I41/a CaZnF4(001) on F-43m ZnSe(110) by ML-r2SCAN+rVV10 (remark: this method failed a lab check) => ideal work of separation 0.54 J m-2
film of ZrH on Ge (001) by ML-r2SCAN with HSE06 band edges (remark: this method failed a lab check) => electron injection barrier 0.47 eV
MgCd$_{3}$Te$_{4}$ [P$\bar{4}$3m, No. 215], indium at the cadmium position (In$_{\mathrm{Cd}}$) by ML-HSE (remark: further charges may be stable) => charge-state transition level (1+/0) referenced to the VBM 1.96 eV
Ba$_{4}$CuIrRh$_{2}$ [P4/m, No. 83] by ML-r2SCAN, quasi-harmonic to first order => direction-averaged linear expansion coefficient α$_{L}$(300 K) computed with the r2SCAN functional 13.7 ×10⁻⁶ K⁻¹
Ca3Ni2Ge4 [C2/m], (001) surface by ML-r²SCAN => E$_{vac}$ − E$_{F}$ 3.34 eV
(10$\bar{1}$4)-oriented HfTi$_{6}$Zn$_{3}$N$_{10}$ surface [R$\bar{3}$m, No. 166] by ML-r²SCAN => surface formation energy 1.36 J m-2
MoFe$_{4}$Ru [F$\bar{4}$3m, No. 216] by ML-r²SCAN => Drude plasma frequency 3.13 eV
C:H glass (70 at.% C and 30 at.% H, density 2.166 g/cm³) by ML-r2SCAN+rVV10 (remark: a learned potential made the glass) => Young's modulus E 234 GPa
interface of YInO$_{3}$ with NaSbO$_{3}$ (substrate: CaTiO$_{3}$(001)) by an ML model of a dielectric-dependent hybrid + SOC (remark: this method failed a lab check) => conduction-band edge of NaSbO$_{3}$ above that of YInO$_{3}$ -2.35 eV
interface of K$_{0.5}$Ag$_{0.5}$Nb$_{0.75}$Sb$_{0.25}$O$_{3}$ with PbTi$_{0.75}$Ge$_{0.25}$O$_{3}$ (substrate: Ba$_{0.5}$Pb$_{0.5}$TiO$_{3}$(001)) by an ML model of a dielectric-dependent hybrid + SOC (remark: this method failed a lab check) => valence-band edge of K$_{0.5}$Ag$_{0.5}$Nb$_{0.75}$Sb$_{0.25}$O$_{3}$ above that of PbTi$_{0.75}$Ge$_{0.25}$O$_{3}$ -0.94 eV
Cs3Bi2Cu3S6 [P2/c], interstitial H, in the growth that favours it most by ML-r2SCAN+rVV10 with HSE06 band edges (remark: further charges may be stable) => formation energy with the Fermi level at midgap 1.20 eV
Tl12Si5O16 [P1] by ML-r²SCAN => valence-band hole effective mass 2.56 m_e
CaGd$_{2}$Y$_{2}$O$_{7}$ [Cmcm, No. 63] by ML-HSE => predicted electronic band gap 4.81 eV
amorphous Hf78Mg11Ti11 oxide by ML-r2SCAN+rVV10 (remark: a learned potential made the glass) => density ρ 8.48 g/cm³
CaTe$_{2}$F$_{10}$ [C2/c, No. 15] by ML-r2SCAN+rVV10 => ΔH$_{f}$ -2.75 eV/atom
Mg$_{2}$Al$_{2}$Se$_{2}$S$_{3}$ [Pbca, No. 61] by ML-r²SCAN => predicted electronic band gap 3.30 eV
B–Y–O–N glass (28.5 at.% B, 16 at.% Y, 32.7 at.% O and 22.7 at.% N) by ML-r2SCAN+rVV10 (remark: a learned potential made the glass) => formation energy per atom (E$_{form}$) -2.29 eV/atom
(110)-oriented Ge$_{3}$NbN$_{4}$ surface [Pm$\bar{3}$m, No. 221] by ML-r²SCAN => energy of oxygen adsorption with the regularized-restored SCAN (r²SCAN) functional 0.01 eV
SrAu$_{2}$Se$_{2}$ [I4$_{1}$/amd, No. 141] by ML-HSEsol => predicted electronic band gap 2.31 eV
bilayer ZrSeS by ML-r2SCAN+rVV10 (remark: this method failed a lab check) => W$_{sep}$ 0.278 J m-2
La4PtTe3 [Imm2] by ML-HSE => predicted electronic band gap 0.00 eV
CdInPS [R3m, No. 160], magnesium at the indium position (Mg$_{\mathrm{In}}$) by an ML model of the study of a defect (r2SCAN+rVV10, against HSE06's band edges) (remark: further charges may be stable) => ΔH$_{f}$ of the defect at E$_{F}$ = E$_{VBM}$ + E$_{g}$/2 in its most favorable growth limit 1.16 eV
La$_{9}$Ho$_{6}$Ga$_{7}$Pt$_{12}$ [R$\bar{3}$, No. 148] by ML-r2SCAN+rVV10, quasi-harmonic to first order => direction-averaged linear expansion coefficient α$_{L}$(300 K) computed with the r2SCAN functional 10.5 ×10⁻⁶ K⁻¹
AlBH glass (atomic ratio Al:B:H = 64:33:3, density 2.732 g/cm³) by ML-r2SCAN+rVV10 (remark: a learned potential made the glass) => Young's modulus E 189 GPa
Sr$_{2}$Ho$_{21}$V$_{4}$Se$_{24}$O$_{16}$ [P$\bar{1}$, No. 2] by ML-r²SCAN (remark: 4f levels left out) => predicted electronic band gap 0.28 eV
ThCl4 [I41/amd], Nb on Th's site by ML-r2SCAN+rVV10 with HSE06 band edges (remark: further charges may be stable) => acceptor ionization energy (0/1−) 3.03 eV
BeGaScGeN$_{4}$ [I$\bar{4}$, No. 82] by ML-r2SCAN, quasi-harmonic to first order => direction-averaged linear expansion coefficient α$_{L}$(300 K) computed with the r2SCAN functional 4.0 ×10⁻⁶ K⁻¹
I4/mcm Mo5Si3(110) on P6/mmm YSi2(11-20), fit 4 by ML-r2SCAN+rVV10 (remark: this method failed a lab check) => ideal work of separation 3.15 J m-2
NiMgO2 [P1] by ML-r2SCAN+U and HSE06 => optical permittivity ε$_{opt}$ 3.83
Ba$_{3}$MgPa$_{2}$O$_{9}$ [P$\bar{3}$m1, No. 164] by ML-r2SCANh => optical permittivity ε$_{opt}$ 3.93
P63mc CdS(11-20) on P-421m BaS3(001), fit 2 by ML-r2SCAN+rVV10 (remark: this method failed a lab check) => ideal work of separation 0.41 J m-2
Ni3PaO8 [Cmmm] by ML-r2SCAN+U (remark: without LO-TO splitting) => highest phonon wavenumber at q = 0 (without LO–TO splitting) 742 1/cm